According to ML-r2SCAN meta-GGA, Au2Ni15Sc2 (#166) has an estimated band-gap energy of 0.00 eV.

According to ML-r2SCAN meta-GGA, AgIn4Sn3 (#12) has a bulk modulus of 47.8 GPa.

According to ML-r²SCAN+rVV10, CaHI (2L) (remark: this method failed a lab check) has a work of adhesion (Wad) of 0.229 J/m².

At the ML-r²SCAN+U level, AlO6RhSc2 (#14) shows a hole effective mass mh* of 3.03 mₑ.

According to ML-r²SCAN+U+rVV10, Ba2Ca2Fe5LaO13 (#46) has a formation enthalpy of -2.54 eV/atom.

According to ML-r2SCAN meta-GGA, the a-SiO2/a-HfO2 interface with Ac–Zr oxide interlayer (cation ratio 75:25) (remark: a learned potential made the glass; this method failed a lab check; the HfO2 is largely crystalline) has a threshold voltage shift ΔVth of -0.507 V.

According to ML-HSEsol, Dy5NO12Si3 (#176) (remark: 4f levels left out) has an estimated band-gap energy of 4.46 eV.

According to ML-r2SCAN meta-GGA, a-HfO2 with a crystalline MoWN2 overlayer (remark: a learned potential made the glass; this method failed a lab check) has an EWF of 4.37 eV.

At the ML-r2SCAN meta-GGA level, a-HfO2 with a LaTa overlayer, interfacial oxygen 7 nm⁻² (remark: a learned potential made the glass; this method failed a lab check) shows an EWF of 3.29 eV.

According to ML-r²SCAN+rVV10, amorphous Te80Si20 oxynitride with 37% N (remark: a learned potential made the glass) has a Young's modulus E of 52.6 GPa.

At the ML-r²SCAN+U level, MnO8P2Ra (#147) (remark: without LO-TO splitting) shows a top zone-centre optical mode of 1149 cm⁻¹.

At the ML-DFT (PBEsol) level, NdP2Pd (#129) shows an intrinsic resistivity at 300 K of 57 uOhm cm.

According to ML-r²SCAN+rVV10 with HSE06 band edges, P-4m2 CdZnTe2 (100) [zincblende (110)] covered by P-6m2 NbN (10-10) (remark: this method failed a lab check) has an n-type Schottky barrier height of 1.22 eV.

At the ML-r²SCAN+rVV10 level, AgC2S2O6F6 (2L) (remark: this method failed a lab check) shows a work of adhesion (Wad) of 0.157 J/m².

At the ML-r²SCAN+rVV10 with HSE06 band edges level, single-layer MoTe2 on an In (001) electrode (remark: this method failed a lab check) shows an n-type Schottky barrier height of 0.46 eV.

According to ML-r2SCAN meta-GGA, CuRh2Sc3 (#121) has a modulus of rigidity (G) of 40.8 GPa.